Output of a DFT surrogate for possibly hypothetical materials (not simulated directly).

We ran ML-r2SCAN+rVV10 with HSE06 band edges on the Bi₂OS₂(001) (P4/nmm)/CdGeAs₂(100) (I4̄2d) interface and found that its valence band offset ΔEv (positive if lower in the substrate) is -1.01 eV.
When a substitutional I impurity at the Se site (I_{Se}) in ordered KRb₀.₅Na₀.₅Se (#11) is calculated with ML-r2SCAN+rVV10 with HSE06 band edges (remark: further charges may be stable), the (+/0) donor level above the valence band is 2.89 eV.
When TaSn₄ (#130) is calculated with ML-r2SCAN, the shear modulus is 30.9 GPa.
When the (110) surface of PbV3O8 (Aem2) (from the bulk band edges) is calculated with ML-r2SCAN+U, the ionization potential is 6.11 eV.
When HfAl₃Ni₄AgSn₂Pd₈ (#123) is calculated with ML-r2SCAN, the estimated band-gap energy is 0.00 eV.
When the CaTe(100) (Fm3̄m)/NaLuS₂(101̄4) (R3̄m) interface is calculated with ML-r2SCAN+rVV10 with HSE06 band edges, the valence band offset ΔEv (positive if lower in the substrate) is 1.33 eV.
When NdPdAsO6 (P312) is calculated with ML-r2SCAN, the hole effective mass is 4.4 m_e.
We ran ML-r2SCAN+rVV10 with HSE06 band edges on the Si(110) (Fd3̄m)/LuN(100) (Fm3̄m) interface and found that its valence band offset ΔEv (positive if lower in the substrate) is 0.48 eV.
We ran ML-r2SCAN+rVV10 with HSE06 band edges on Fm-3m TbN(100) on F-43m ScNiBi(110) (remark: 4f levels left out) and found that its valence band offset ΔEv (positive if lower in the substrate) is -1.14 eV.
We ran ML-r2SCAN on LaSn₇Ni₅ (#44) and found that its plasma frequency is 3.38 eV.
We ran ML-r2SCAN+rVV10 with HSE06 band edges on a substitutional Li impurity at the Hg site (Li_{Hg}) in MgHg₂Se₃ (#44) (remark: further charges may be stable) and found that its (0/−) acceptor level above the valence band is 0.02 eV.
When a neutral Au vacancy in NiPtAu2 (Cmcm) (Au-rich) is calculated with ML-r2SCAN, the E_form is 0.72 eV.
We ran ML-r2SCAN+rVV10 on a-Al–Ge–Ba–O (34.9 at.% Al, 3.2 at.% Ge, 1.6 at.% Ba and 60.3 at.% O) (remark: a learned potential made the glass) and found that its ΔE_form is -3.08 eV per atom.
When Ba₄MnScVBiO₁₂ (#59) is calculated with ML-r2SCAN+U+rVV10, the formation energy is -2.80 eV per atom.
When AcZnPO (P4/nmm) is calculated with ML-r2SCAN, the electron effective mass m* is 0.252 m_e.
We ran ML-r2SCAN with HSE06 band edges on a missing Zn atom (v_{Zn}) in MgZnGeO₃ (#2) (at the defect's most favorable μ limit) (remark: further charges may be stable) and found that its formation energy with the Fermi level at midgap is 1.83 eV.